{"formula": "tetragonal Ba2Nb5O9(001) on tetragonal Ta2Ni(101)", "xc": "ML-r2SCAN+rVV10", "remark": "this method failed a lab check", "work of separation per unit area [J/m²]": 2.74}
{"formula": "orthorhombic ZrGe2(010) on cubic ZnS(110)", "xc": "ML-r2SCAN+rVV10", "remark": "this method failed a lab check", "work of separation per unit area [J/m²]": 1.41}
{"formula": "rhombohedral InF3(01-12) on TiSi2(001) (Fddd)", "xc": "ML-r2SCAN+rVV10", "remark": "this method failed a lab check", "work of separation per unit area [J/m²]": 1.66}
{"formula": "hexagonal Zn(0001) on TiSi2(111) (Fddd)", "xc": "ML-r2SCAN+rVV10", "remark": "this method failed a lab check", "work of separation per unit area [J/m²]": 1.42}